Properties predicted by machine learning for known or invented materials (not first-principles results).

According to ML-DFT (r2SCAN), Ta4CrAl4 (P312) has a resistivity at 300 K of 74 μΩ cm. At the ML-DFT (r2SCAN) level, Mn2B (Fddd) shows a resistivity at 300 K of 70 μΩ cm. At the ML-DFT (r2SCAN) level, Tb2Mg5Ga6Rh4 (Pm-3m) shows a resistivity at 300 K of 29.5 μΩ cm. At the ML-DFT (r2SCAN) level, Er<sub>6</sub>LaS<sub>8</sub> (#225) shows a resistivity at 300 K of 28.5 μΩ cm.